Predictions of a model fitted to DFT for known or invented materials:

[ML-r²SCAN] Sr3ScZnBi2 in P21/m (remark: without LO-TO splitting): highest optical phonon frequency at Γ = 229 1/cm
[ML-r²SCAN] TiFeRuSi in F-43m (remark: without LO-TO splitting): highest optical phonon frequency at Γ = 326 1/cm